compound	space group	theory	electron polaron mass [m_e]
BaCaSrSb2	Cmc21	ML-r²SCAN+rVV10 and r²SCAN	0.50
K3In3RhO8	R-3m	ML-r²SCAN	2.18
KTlSi5O11	R-3	ML-r²SCAN	3.75
Mg3Ti6CrCu2O20	C2	ML-r²SCAN	8.5
Sn(NH2)2Cl2	C2/m	ML-r²SCAN+rVV10 and r²SCAN	0.70
C5H9CuNO5	P-1	ML-r²SCAN+rVV10 and r²SCAN	9.4
GaAgTeMo15Pb3Se20	Fmm2	ML-r²SCAN+rVV10 and r²SCAN	1.38
Ca2Nb3O8	C2/m	ML-r²SCAN	3.62
BaB2C2	I4/mcm	ML-r²SCAN	0.54
SnH4IN2Cl	Pm	ML-r²SCAN+rVV10 and r²SCAN	0.64
Li3Al9CdTe2As6Se6	P-1	ML-r²SCAN	0.59
Ca2Zr2GeTe3S5	Cmm2	ML-r²SCAN+rVV10 and r²SCAN	0.65
ordered CaTe0.25S0.75	P21/m	ML-r²SCAN+rVV10 and r²SCAN	0.60
La2In4Sn2O11	I-4	ML-r²SCAN	1.40
LaYMoS6	Pnn2	ML-r²SCAN	1.96
cubic NiRh2O4	-	ML-r²SCAN	0.95
BaHg3F8	Pm-3m	ML-r²SCAN	0.88
CaAlBC2	P21	ML-r²SCAN	0.81
NaSrBiSe3	P21/m	ML-r²SCAN+rVV10 and r²SCAN	0.47
NaY2CuS4	Cmcm	ML-r²SCAN	1.12
BaHo2ZnO5	P21/c	ML-r²SCAN	1.20
AgAlOS	P21	ML-r²SCAN+rVV10 and r²SCAN	0.45
AgMg2AlS4	I-42m	ML-r²SCAN+rVV10 and r²SCAN	0.296
VO2F	Cc	ML-r²SCAN	4.2